AsGeTe3 / ML-estimated lattice contribution to the thermal conductivity / 0.49 W/(m K)

Recall: the ML-estimated lattice thermal conductivity of CeEu2SbS3O10 is 1.33 W/mK.

Chapter 3 focuses on NdNi2P2 (neodymium nickel phosphide), with an ML-estimated lattice part of the thermal conductivity of 5.7 W/(m K).

the Zr-Zn-Bi compound ZrZn2Bi2 is described by an ML-estimated lattice thermal conductivity of 1.41 W/(m K).